Surrogate-model predictions

| formula | theory | remark | result |
|---|---|---|---|
| P4/mmm MnIr(101) on I4/mmm Y2BiO2(001) | ML-predicted r2SCAN+rVV10 | - | work per unit area to separate the interface into two free surfaces 2.6 J/m² |
| P-3m1 BaMg2Sb2(0001) on P-3m1 CaMg2Bi2(0001) | ML-predicted r2SCAN+rVV10 | - | work per unit area to separate the interface into two free surfaces 1.3 J/m² |
| I-4 Zr3Te(110) on I-4 ZnGa2Te4(100) | ML-predicted r2SCAN+rVV10 | this method failed a lab check: work of separation | work per unit area to separate the interface into two free surfaces 2.5 J/m² |
| film of Co2MnAl (111) (Fm-3m) on PrMg (110) (Pm-3m) | ML-predicted r2SCAN+rVV10 | - | work per unit area to separate the interface into two free surfaces 3.2 J/m² |
| film of ZnSiN2 (100) (Pna21) on Si (111) (Fd-3m) | ML-predicted r2SCAN+rVV10 | - | work per unit area to separate the interface into two free surfaces 2.2 J/m² |
| film of NaTmS2 (10-14) (R-3m) on SnO (001) (P4/nmm) | ML-predicted r2SCAN+rVV10 | - | work per unit area to separate the interface into two free surfaces 0.5 J/m² |
| film of Pd3S (110) (Cmcm) on CdTe (110) (F-43m) | ML-predicted r2SCAN+rVV10 | this method failed a lab check: work of separation | work per unit area to separate the interface into two free surfaces 1.7 J/m² |
| Pnma PtGe(101) on Cmc21 Ag5SbS4(010) | ML-predicted r2SCAN+rVV10 | this method failed a lab check: work of separation | work per unit area to separate the interface into two free surfaces 1.3 J/m² |
| film of TaGe2 (10-11) (P6222) on Po (100) (Pm-3m) | ML-predicted r2SCAN+rVV10 | - | work per unit area to separate the interface into two free surfaces 1.2 J/m² |
| film of Y2C (0001) (R-3m) on PrN (100) (Fm-3m) | ML-predicted r2SCAN+rVV10 | this method failed a lab check: work of separation | work per unit area to separate the interface into two free surfaces 1.4 J/m² |
| P4/mmm CuAu(110) on Pnma SrGd2O4(100) | ML-predicted r2SCAN+rVV10 | this method failed a lab check: work of separation | work per unit area to separate the interface into two free surfaces 0.7 J/m² |
| Pm-3m YMg(100) on Pm-3m TbZn(110) | ML-predicted r2SCAN+rVV10 | - | work per unit area to separate the interface into two free surfaces 2.2 J/m² |
| P63/mmc MnAs(10-10) on Fd-3m MgAl2O4(100) | ML-predicted r2SCAN+rVV10 | this method failed a lab check: work of separation | work per unit area to separate the interface into two free surfaces 1.4 J/m² |
| film of Pb (111) on Co-terminated CoSi (111) | ML-predicted r2SCAN+rVV10 | this method has passed no lab check, and failed one on pairs that react | reversible work per unit area to separate the interface into two free surfaces 1.6 J/m² |
| film of Ni3Sn4 (001) (C2/m) on V3Ge (110) (Pm-3n) | ML-predicted r2SCAN+rVV10 | - | work per unit area to separate the interface into two free surfaces 3.6 J/m² |
| Fm-3m Ag(110) on R-3m KErS2(10-14) | ML-predicted r2SCAN+rVV10 | this method failed a lab check: work of separation | work per unit area to separate the interface into two free surfaces 1 J/m² |
| film of Ni3C (01-12) (R-3c) on Ag3Sn (001) (Pmmn) | ML-predicted r2SCAN+rVV10 | - | work per unit area to separate the interface into two free surfaces 2.8 J/m² |
| I-42m Cu2ZnSiTe4(110) on F-43m LiAlSi(110) | ML-predicted r2SCAN+rVV10 | - | work per unit area to separate the interface into two free surfaces 0.9 J/m² |
| film of Au (001) on polar orthorhombic hafnia-type ZrO2 (110) | ML-predicted r2SCAN+rVV10 | this method failed a lab check: a work of adhesion's change between two substrates | reversible work per unit area to separate the interface into two free surfaces 1 J/m² |
| film of KrF2 (101) (I4/mmm) on SbI3 (01-12) (R-3) | ML-predicted r2SCAN+rVV10 | - | work per unit area to separate the interface into two free surfaces 0.4 J/m² |
| Pm-3m ErMg(100) on P213 PtAl(100) | ML-predicted r2SCAN+rVV10 | - | work per unit area to separate the interface into two free surfaces 3.1 J/m² |
| film of ZrC (100) (Fm-3m) on ScTaO4 (11-1) (P2/c) | ML-predicted r2SCAN+rVV10 | this method failed a lab check: work of separation | work per unit area to separate the interface into two free surfaces 1.4 J/m² |
| film of TiRu (111) (Pm-3m) on Tb2O2Te (102) (I4/mmm) | ML-predicted r2SCAN+rVV10 | this method failed a lab check: work of separation | work per unit area to separate the interface into two free surfaces 2.1 J/m² |
| I4/mmm TiH2(101) on P6/mmm SrAg5(0001) | ML-predicted r2SCAN+rVV10 | - | work per unit area to separate the interface into two free surfaces 1.5 J/m² |
| film of Hf3AlN (021) (Cmcm) on Mo (110) (Im-3m) | ML-predicted r2SCAN+rVV10 | - | work per unit area to separate the interface into two free surfaces 4.7 J/m² |
| Pm-3m Ti3AlN(110) on Fd-3m YIr2(100) | ML-predicted r2SCAN+rVV10 | - | work per unit area to separate the interface into two free surfaces 4.5 J/m² |
| P63/mmc Tc(10-11) on Pnma NiSi(001) | ML-predicted r2SCAN+rVV10 | - | work per unit area to separate the interface into two free surfaces 4.7 J/m² |
| film of HoMg (100) (Pm-3m) on Si3N4 (10-10) (P63/m) | ML-predicted r2SCAN+rVV10 | this method failed a lab check: work of separation | work per unit area to separate the interface into two free surfaces 3.5 J/m² |
| film of LaRh2 (110) (Fd-3m) on Pt (110) (Fm-3m) | ML-predicted r2SCAN+rVV10 | - | work per unit area to separate the interface into two free surfaces 4.9 J/m² |
| Fm-3m Pb(100) on I4/mmm MoSi2(101) | ML-predicted r2SCAN+rVV10 | - | work per unit area to separate the interface into two free surfaces 1.5 J/m² |
| film of NdTe (100) (Fm-3m) on Ti8C5 (0001) (R-3m) | ML-predicted r2SCAN+rVV10 | - | work per unit area to separate the interface into two free surfaces 2.1 J/m² |
| film of YNi2 (110) (Fd-3m) on In (101) (I4/mmm) | ML-predicted r2SCAN+rVV10 | - | work per unit area to separate the interface into two free surfaces 2.6 J/m² |